Machine-learning estimates, not calculations

I41/amd YSi2(001) on Amm2 BaTiO3(100) by ML-predicted r2SCAN+rVV10 (remark: this method failed a lab check: work of separation) → work of separation 1.6 J/m²
GaP (100) with a Cu3Au (100) overlayer by ML-predicted r2SCAN+rVV10 (remark: this method failed a lab check: work of separation) → work of separation 2.7 J/m²
La(111) on CaMoO4(112) (scheelite structure) by ML-predicted r2SCAN+rVV10 (remark: this method failed a lab check: a work of adhesion's change between two substrates) → work of separation 1.7 J/m²
V3Si (110) with a cubic La (110) overlayer by ML-predicted r2SCAN+rVV10 → work of separation 3.1 J/m²
Pd(111) on TiO2(110) (brookite structure) by ML-predicted r2SCAN+rVV10 (remark: this method failed a lab check: a work of adhesion's change between two substrates) → work of separation 1 J/m²
Ce(111) on WC-ended W2C(110) (ζ-Fe2N structure) by ML-predicted r2SCAN+rVV10 (remark: this method has passed no lab check, and failed one on pairs that react) → work of separation 4.3 J/m²
PtS (001) with a CoAl (110) overlayer by ML-predicted r2SCAN+rVV10 (remark: this method failed a lab check: work of separation) → work of separation 2.1 J/m²
CsGeI3 (11-20) with a B6P (10-11) overlayer by ML-predicted r2SCAN+rVV10 → work of separation 1.4 J/m²
TiSi2 (010) [Cmcm] with a CuS2 (100) overlayer by ML-predicted r2SCAN+rVV10 → work of separation 2.3 J/m²
AlN (11-20) with a PrHg (110) overlayer by ML-predicted r2SCAN+rVV10 (remark: this method failed a lab check: work of separation) → work of separation 1.5 J/m²
Bi (01-12) with a Ni3N (10-11) overlayer by ML-predicted r2SCAN+rVV10 → work of separation 2.5 J/m²
Hf2Te (001) with a TiAl3 (101) overlayer by ML-predicted r2SCAN+rVV10 → work of separation 1.7 J/m²
Pm-3m ScRh3(100) on P-62m TaN(10-10) by ML-predicted r2SCAN+rVV10 → work of separation 4.5 J/m²
V-terminated V3Si (001) (A15 type) covered by Cu (111) by ML-predicted r2SCAN+rVV10 (remark: this method has passed no lab check, and failed one on pairs that react) → work of separation 3.2 J/m²
Fm-3m CrN(100) on R-3m CuRhO2(10-11) by ML-predicted r2SCAN+rVV10 → work of separation 2.3 J/m²
MoN (10-11) with a hexagonal YSi2 (10-11) overlayer by ML-predicted r2SCAN+rVV10 → work of separation 2.8 J/m²
CuFeO2 (01-12) with a Sr3Ti2O7 (001) overlayer by ML-predicted r2SCAN+rVV10 → work of separation 0.9 J/m²
MoGe2 (001) with a NbAs (101) overlayer by ML-predicted r2SCAN+rVV10 → work of separation 3.6 J/m²
Pt2Si3 (0001) with a V3Si (100) overlayer by ML-predicted r2SCAN+rVV10 → work of separation 3.8 J/m²
Pm-3m TiTc(111) on P63/mmc Sr(0001) by ML-predicted r2SCAN+rVV10 → work of separation 2.4 J/m²
ZnF2 (100) with a NaRhO2 (10-14) overlayer by ML-predicted r2SCAN+rVV10 → work of separation 1 J/m²
P63/mmc Zr2InN(0001) on Fm-3m ZrN(100) by ML-predicted r2SCAN+rVV10 → work of separation 2.4 J/m²
Pm-3m ScPt(110) on P4132 Ta3Al2C(110) by ML-predicted r2SCAN+rVV10 → work of separation 3.3 J/m²
B-terminated VB2 (0001) (aluminium diboride type) covered by CuAu (101) by ML-predicted r2SCAN+rVV10 (remark: this method has passed no lab check, and failed one on pairs that react) → work of separation 2.9 J/m²
P63/mmc TiSe(10-10) on P42/mnm MoO2(100) by ML-predicted r2SCAN+rVV10 → work of separation 0.9 J/m²
GaS (0001) with a Ho (0001) overlayer by ML-predicted r2SCAN+rVV10 (remark: this method failed a lab check: work of separation) → work of separation 1.9 J/m²
ZrNi3 (0001) with a ZrTe2 (0001) overlayer by ML-predicted r2SCAN+rVV10 → work of separation 1.5 J/m²
GaGeTe (0001) with an Au (110) overlayer by ML-predicted r2SCAN+rVV10 (remark: this method failed a lab check: work of separation) → work of separation 0.7 J/m²
Tl2PtCl6 (100) with a Nb3Se4 (10-10) overlayer by ML-predicted r2SCAN+rVV10 (remark: this method failed a lab check: work of separation) → work of separation 0.9 J/m²
Pb (111) with a PtGe2 (110) overlayer by ML-predicted r2SCAN+rVV10 → work of separation 1.1 J/m²
TaP (001) with an Al (110) overlayer by ML-predicted r2SCAN+rVV10 → work of separation 3.6 J/m²
P63/mmc Nb2AlC(0001) on P63/m Ba4Ta2O9(0001) by ML-predicted r2SCAN+rVV10 (remark: this method failed a lab check: work of separation) → work of separation 0.7 J/m²